A fitted model's guesses for known or invented materials

* Ti2Co2Si in Cmmm: ML-DFT-r2SCAN mean sound speed 3.85 km/s
* LiF in Fm-3m: ML-DFT-r2SCAN density 2.69 g/cm³
* AuZn(100) on NiSi(001), coincidence cell 4: ML-r2SCAN+rVV10 contact potential -0.07 eV
* Mn₈As in I4/mmm, #139: ML-DFT-r2SCAN hydrostatic bulk modulus 74 GPa
* La₃Ge₄P₂ in C2/m, #12: ML-DFT-r2SCAN cohesive energy 4.72 eV/atom
* ScCu4As2 in P42/mnm: ML-DFT-r2SCAN interband ε2 (0.75 eV) 23.7
* Pt₃CoO₈ in R3̄m, #166, at 300 K: ML-r2SCAN+rVV10 lattice thermal conductivity 93 W/(m K)
* MnErTl₂O₆ in Cm, #8: ML-DFT-r2SCAN distance to the next conduction band of its spin 0.93 eV
* MnFeSnRh2W in P2/m: ML-DFT-r2SCAN reflectance (450 nm) 53.9 %
* Fe₂BiYS₆ in R3, #146: ML-r2SCAN+U shifted to the HSE06 gap refractive index at 589 nm (across c) 4.15
* OsDyB₄ in Pbam, #55: ML-DFT-r2SCAN permittivity at 633 nm (ε2) 11.0
* Pt₄Cu₁₁Fe₆Zr in Immm, #71: ML-DFT-r2SCAN lead of parallel spins over the best other order -1 meV per magnetic atom
* CuNiCa in C2/m, #12: ML-DFT-r2SCAN elastic constant (C11) 116 GPa
* Pu3Al2Ge4 in C2/m, neutral Ge vacancy, Ge-rich: ML-DFT-r2SCAN unrelaxed formation energy 1.75 eV
* MnIn₃Cu₄ in Pmm2, #25: ML-DFT-r2SCAN resistivity times mean free path along best axis 10.9 ×10⁻¹⁶ Ω m²
* Rh₃Ir₉Fe₄Lu₆Y₁₄ in P4/mbm, #127: ML-DFT-r2SCAN mean sound speed 2.20 km/s
* YVIr2Sb2 in Pmn21: ML-r2SCAN shifted to the HSE06 gap refractive index at 589 nm 5.46
* AgRbSe₄ in P2₁2₁2₁, #19, F dopant on a Se site, in the growth that favours it most: ML-r2SCAN+rVV10 with HSE06 band edges (remark: further charges may be stable) formation energy with Fermi level at valence band top (charge +1) 1.08 eV
* ThSbSe in P4/nmm, #129: ML-DFT-r2SCAN absorption of a small sphere in water (400 to 700 nm) 14.1 μm²/μm³
* Sn₃AgO₂F₄ in Ibam, #72: ML-DFT-r2SCAN vibrational free energy (100 K) 35.3 meV/atom
* TiPtCa₂O₆ in Fm3̄m, #225: ML-DFT-r2SCAN vibrational free energy (600 K) -52 meV/atom
* ordered Ta₁.₅Nb₁.₅Au in R32, #155: ML-DFT-r2SCAN hydrostatic bulk modulus 207 GPa
* BaNiCO₃F₂ in P6₃, #173: ML-r2SCAN+U and HSE06 largest shear d 3.9 pC/N
* CuMg₂Y₂ in Ibam, #72: ML-DFT-r2SCAN formation energy with spin-orbit coupling -0.11 eV/atom
* Pd6MnNi in Pm-3: ML-DFT-r2SCAN permittivity at 633 nm (ε2) 21.1
* Ru₈Sn₂Ni₄Sc₁₀Ce in Pmmm, #47: ML-DFT-r2SCAN reflectance (450 nm) 46.9 %
* In₄CN in P2/m, #10: ML-DFT-r2SCAN reflectance (dip in reflectance) 51.6 %
* IrCoHf in P6̄2m, #189: ML-DFT-r2SCAN reflectance (650 nm) 54.8 %
* Li3Cu3Te2O16 in C2: ML-r2SCAN+rVV10 lead of parallel spins over the best other order -7 meV per magnetic atom
* Ca₂GeSe₄ in P2₁/m, #11: ML-r2SCAN+rVV10 predicted least direct gap slope with log volume 1.50 eV
* N24H24O2Se6 in P-1: ML-r2SCAN with spin–orbit coupling r2SCAN gap with the coupling 3.30 eV
* Ga₃ZnSr₄La₂ in P4̄m2, #115: ML-DFT-r2SCAN colour CIELAB (L*) 80.7